Machine-learning estimates, not calculations

We ran ML-HSE06 on the Fe_i-H_i complex in 4H-SiC and found that its stabilization energy of the pair in Fe_i(0) + H_i(-1) → Fe_i–H_i(-1) is 0.48 eV.
We ran estimated HSE06 on a nearest-neighbor pair of sodium substituting for gallium and nitrogen at an oxygen site in β-Ga2O3 and found that its reaction energy gain for N_O(-1) + Na_Ga(-2) → N_O–Na_Ga(-3) is -1.5 eV.
When substitutional Ca on the W sublattice paired with Ga replacing a W atom in bulk 2H-WSe2 is calculated with surrogate HSE06, the charge-neutral pair binding energy is 1.19 eV.
We ran estimated HSE06 on interstitial H next to an extra, interstitial Li atom in diamond-cubic Ge (Fd-3m) and found that its charge-neutral pair binding energy is 1.44 eV.
When a complex of Fe substituting for Al and Ti replacing an Al atom in wurtzite AlN is calculated with ML-predicted HSE06, the binding energy (positive if they attract) (Fe_Al(0) + Ti_Al(+1) → Fe_Al–Ti_Al(+1)) is 0.05 eV.
We ran surrogate HSE06 on the 1NN complex of C at an interstitial site with Al occupying one W site in 2H-WS2 (P63/mmc) and found that its neutral-state association energy is 3.4 eV.
When the 1NN complex of Be substituting for Mg with Ca at a site normally held by Mg in MgO (Fm-3m) is calculated with surrogate HSE06, the complex binding energy for total charge +1 is 0.4 eV.
When carbon at a zirconium site next to a V_O vacancy in baddeleyite (ZrO2) is calculated with surrogate HSE06, the neutral binding energy is 1.8 eV.
When one Cl atom in place of a host S atom paired with a single Li atom replacing Mo at nearest-neighbour distance in 2H-MoS2 (P63/mmc) is calculated with ML-estimated HSE06, the binding energy for Cl_S(0) + Li_Mo(-2) → Cl_S–Li_Mo(-2) is 2.03 eV.
We ran ML-predicted HSE06 on Ta at a La site beside C on the O site in rhombohedral LaAlO3 and found that its complex binding energy with E_F at the valence band's top is -0.8 eV.
When Ti on In's site next to interstitial Fe in bixbyite In2O3 is calculated with estimated HSE06, the fixed-charge binding energy for Ti_In(+1) + Fe_i(+2) → Ti_In–Fe_i(+3) is -0.42 eV.
When one Ge atom in place of a host Ga atom with Hf occupying one Ga site as its nearest neighbour in wurtzite GaN is calculated with ML-HSE06, the stabilization energy of the pair in Ge_Ga(+1) + Hf_Ga(+1) → Ge_Ga–Hf_Ga(+2) is -0.44 eV.